Values estimated by a neural network for possibly hypothetical materials (not first-principles results)

Al(111) on Mo2N(001) (anti-anatase structure) / ML-r2SCAN+rVV10 (remark: this method failed a lab check) / work of separation 2.82 J/m2
Ag(001) on Al2SiO5(101) / ML-r2SCAN+rVV10 (remark: this method failed a lab check) / work of separation 0.60 J/m2
CoAl(110) on baddeleyite-structured ZrO2(001) / ML-r2SCAN+rVV10 (remark: this method failed a lab check) / work of separation 1.60 J/m2
Ba(110) on Ti-ended CaTiO3(010) / ML-r2SCAN+rVV10 (remark: this method failed a lab check) / work of separation 1.79 J/m2
AgMg(110) on C-ended Ti3AlC(001) / ML-r2SCAN+rVV10 (remark: this method failed a lab check) / work of separation 2.11 J/m2
Pd(001) on BaWO4(101) / ML-r2SCAN+rVV10 (remark: this method failed a lab check) / work of separation 0.71 J/m2
Zn(0001) on Li2CO3(001) / ML-r2SCAN+rVV10 (remark: this method failed a lab check) / work of separation 0.34 J/m2
Re(0001) on Bi2O3(010) (bismite structure) / ML-r2SCAN+rVV10 (remark: this method failed a lab check) / work of separation 1.29 J/m2